{"formula": "AlSb0.8125As0.1875/CdSe heterojunction on a (001) GaSb substrate", "xc": "ML-HSE06 + SOC", "remark": "this method failed a lab check", "electron barrier from the first layer into the second [eV]": -1.16}
{"formula": "monolayer WSi2N4 on Ru(10-11)", "xc": "ML-r2SCAN+rVV10", "unrelaxed work of separation [J/m²]": 0.61}
{"formula": "amorphous Ge29Si5Te51As15", "xc": "ML-r2SCAN+rVV10", "remark": "a learned potential made the glass", "formation energy [eV/atom]": 0.05}
{"formula": "SrScAgSeS2", "sg": "#63", "xc": "ML-r2SCAN+rVV10", "mean electron effective mass [electron masses]": 1.10}